Estimates, from a fitted model

Columns: ML-estimated shear modulus [gigapascals]; ML-estimated Debye temperature [K]; ML-estimated modulus of compression [GPa]; ML-estimated atomic volume Ω [Å³ per atom]; ML-estimated thermal conductivity κ [W/(m K)]
ScAl2C2 = 130 774 154 11.92 25.6
AlCu2Co = 75 449 154 12.03 58
Ti2AlO0.59N0.41 = 100 621 167 12.99 13.8
K2Ru6O13 = 48 376 132 12.28 3.93
Nb0.08Ta0.92I = 15 134 30.7 28.2 1.64
VN0.0193C0.9477 = 200 939 280 9.31 38.2
CuAs2F12 = 10 230 17.0 13.25 2.00
V2Zr3 (P63/mmc) = 23 205 101 19.47 9.4
Sr3Mn2C3O13 = 37 421 87 12.16 2.61
Sr2Sb5Pd7 = 29 210 90 21.0 13.0
TaC0.9306P0.0594 (Fm-3m) = 200 562 335 11.17 30.3
Ti3Pd4 = 40 253 161 15.38 7.6
Cs3KNdBi2Sb2 = 8 119 16.9 43.5 0.469
PrAs0.5P0.5 = 48 306 79 26.6 3.38
KTa5Te13 = 14 137 32.1 29.6 1.13
CsBaF3 = 16 220 36.6 23.5 1.55
O5Br6 = 5.8 139 9.5 22.9 1.52
Ti0.1215Mn2.3085Fe0.47Ca0.12Al1.98Ge3O12 = 80 615 171 10.41 3.43
Ta2Te0.01S0.99 = 74 303 163 17.51 4.00
C0.85B0.15 = 320 1451 324 6.34 231
Y2Fe3Si3O12 = 60 537 137 11.44 3.04
Fe2.94Al0.04O4 = 61 532 189 10.17 6.5
Cr0.05Ru0.95 = 180 536 318 13.58 68
CoBr3 = 9 147 14.9 26.4 1.28